Neural-network predictions for real and hypothetical materials:

crystal & method & ideal work of separation (unrelaxed) [J m-2] \\
\hline
monolayer BiOI on Mg(10-10) & ML-r²SCAN+rVV10 & 0.3 \\
CoSi2(111) contact to single-layer MoSSe (S side down) & ML-r²SCAN+rVV10 & 0.4 \\
monolayer SnS2 on Ga(010) & ML-r²SCAN+rVV10 & 5.7 \\
TiN(100) contact to single-layer PtSe2 & ML-r²SCAN+rVV10 & 1.0 \\
Pt(100) contact to single-layer PtTe2 & ML-r²SCAN+rVV10 & 2.1 \\
monolayer MoS2 on PdTe2 & ML-r²SCAN+rVV10 & 0.3 \\
monolayer α-In2Se3 (octahedral In down) on Ti(0001) & ML-r²SCAN+rVV10 & 6.5 \\
NiSi2(111) contact to single-layer HfSe2 & ML-r²SCAN+rVV10 & 0.6 \\